Rough figures, taken from calculations and perturbed at random

Task: estimate the approximate HSE result for Ti on Hf's site next to interstitial H in HfO2 (space group Pca21).
Answer: (3−/2−) defect level above the top of the valence band 5.08 eV